ML-PBE0 gives O9 Rh2 Sc4 (space group P-3c1) (remark: without LO-TO splitting) a highest Γ-point phonon frequency of 687 cm-1.